* GaMg₂AgTe₄ [I4̄2m, #121], point defect Coᵢ: an ML model of the study of a defect (r²SCAN+rVV10, against HSE06's band edges) (remark: further charges may be stable) defect's formation energy in mid-gap, under the growth that favours it 2.0 eV
* FeRbSeS [C2/m, #12], point defect Al_Rb, in the growth that favours it most: ML-r²SCAN+rVV10 with HSE06 band edges (remark: further charges may be stable) formation energy with Fermi level in mid gap 2.7 eV